# ML estimates for real and hypothetical materials (not simulated directly)

amorphous Zn-In-W-O (cation ratio Zn:In:W = 65:20:15) / ML-r2SCAN with HSE06's shift (remark: a learned potential made the glass; this method failed a lab check) / refractive index (633 nm) 2.071
cubic AgCs2SbBr6 (Fm-3m, no. 225) / ML-r2SCAN+rVV10 and r2SCAN / total intensity of the IR-active modes 1560 km/mol